Machine-learning estimates, not calculations

Formula & Case & Functional & Binding energy with the Fermi level at the valence band's top [eV] \\
\hline
4H-SiC & nearest-neighbor pair of a Sn_Si substitution and substitutional N on the C sublattice & surrogate HSE06 & 0.15 \\